Every entry in this file is a machine-learned estimate of what the listed functional would return, not a calculated or measured result. Some random noise has been added.

Method: ML-predicted r2SCAN+rVV10; property: work of separation; structure: a layer of Pt(111) on a substrate of PtCoO2(01-12) (delafossite structure) with 0.80 ML of carbon sandwiched between them (remark: this method has passed no lab check, and failed one on pairs that react); value: about 1.9 J m⁻².
Here the work of separation (relaxed separated slabs minus the joined interface, per unit area, with the impurity on its preferred side) for Pb(111)/ZrO2(-111) (baddeleyite structure) with a sheet density of 1.3e15 titanium atoms per cm² between film and substrate (remark: not checked against measurements) is given by ML-predicted r2SCAN as 1.85 J m⁻².
Density functional theory with ML-predicted r2SCAN+rVV10 puts the work of separation (relaxed separated slabs minus the joined interface, per unit area, with the impurity on its preferred side) for AgMg(110) deposited over 9.0e14 atoms/cm² of boron on Si-terminated Ti3SiC2(0001) (312 MAX structure) (remark: this method has passed no lab check, and failed one on pairs that react) at 1.69 J m⁻².
ML-predicted r2SCAN+rVV10 | a film of Ag(001) on IrO2(100) (rutile structure) with 11.8 atoms of boron per square nanometre at the interface (remark: this method has passed no lab check, and failed one on pairs that react) | relaxed film-substrate work of separation | 2.1 J m⁻²
With the ML-predicted r2SCAN functional, the relaxed work of separation for Pb-terminated PbTiO3(100) (tetragonal perovskite structure) coated with Cr(110), with 6.1 atoms/nm² of sulfur at the boundary (remark: not checked against measurements) works out to 0.3 J m⁻².
At the ML-predicted r2SCAN+rVV10 level, the interfacial work of separation (both surfaces relaxed, impurity retained by the one that binds it more strongly) for the W(110)/Co-terminated CoSi(111) (FeSi structure) junction incorporating 6.0e14 atoms/cm² of oxygen (remark: this method has passed no lab check, and failed one on pairs that react) is 2.31 J m⁻².
Turning to TiN(001)/CoSi(001) (FeSi structure) with boron at an areal density of 5.2 nm^-2 between film and substrate (remark: this method has passed no lab check, and failed one on pairs that react), the ML-predicted r2SCAN+rVV10 impurity-modified work of separation amounts to about 2.4 J m⁻².
The entry for an interface holding manganese at 3.6 atoms per nm² between Na(110) and LaAlO3(10-10) (rhombohedral perovskite structure) (remark: not checked against measurements) records the ML-predicted r2SCAN relaxed film-substrate work of separation as 0.83 J m⁻².
In the ML-predicted r2SCAN+rVV10 description of Sn(100) in contact with Ta-terminated Ta2N(0001) (ε-Fe2N structure) across an interface containing a sheet density of 2.5e14 chlorine atoms per cm² (remark: this method has passed no lab check, and failed one on pairs that react), the relaxed adhesion energy (work per area to split the interface, minimized over which surface keeps the impurity) is 2.2 J m⁻².
We consider the Pb(111)-on-NaCl(110) (rock salt structure) interface carrying 1/3 ML of oxygen (remark: not checked against measurements), for which the ML-predicted r2SCAN interfacial work of separation is about 0.3 J m⁻².
The relaxed separation work that ML-predicted r2SCAN+rVV10 assigns to NiAl(110)/Li2O(110) (antifluorite structure) with hydrogen at 0.44 monolayer coverage between film and substrate (remark: this method failed a lab check: a work of adhesion's change between two substrates) is 1.2 J m⁻².
System: Ag(001) deposited over 1.2e15 boron atoms per square centimetre on V-terminated SrVO3(001) (cubic perovskite structure) (remark: this method has passed no lab check, and failed one on pairs that react); functional: ML-predicted r2SCAN+rVV10; relaxed separation work (lower of the values for leaving the impurity on the film or on the substrate): about 2.10 J m⁻².
